## Hg$_{0.6875}$Cd$_{0.3125}$S/In$_{0.5625}$Ga$_{0.4375}$As$_{0.75}$P$_{0.25}$ interface, coherently strained to (001)-oriented InP
ML-HSE06 + spin-orbit coupling results
remark: this method failed a lab check
valence band lineup (first layer measured from the second layer): -0.6 eV